Estimates, from a fitted model

Columns: ML-estimated energy gap [eV]; ML-estimated bulk modulus [GPa]; ML-estimated characteristic Debye temperature [K]; ML-estimated room-temperature thermal conductivity [W/mK]
Rb3Ba4Zn5H18N13 = 3.02 37.2 305 1.56
Rb<sub>2</sub>Pt<sub>0.7</sub>Pd<sub>0.3</sub>C<sub>2</sub> = 2.11 34.2 195 1.90
NbLiS<sub>3</sub> = 1.14 51 311 1.71
Al<sub>4</sub>Nb<sub>0.06</sub>C<sub>2.94</sub> = 2.16 173 791 14.2
Cr<sub>0.06</sub>Cu<sub>2</sub>Ga<sub>1.94</sub>Se<sub>3</sub>Te = 1.49 62 250 3.01
AgTa<sub>2</sub>Cs<sub>3</sub>Se<sub>12</sub> = 1.46 16.3 132 0.56
Ag<sub>2</sub>S<sub>0.94</sub>Te<sub>0.06</sub>O<sub>4</sub> = 3.61 60 200 0.92
PbLa<sub>5</sub>CsO<sub>9</sub> = 3.80 78 289 1.10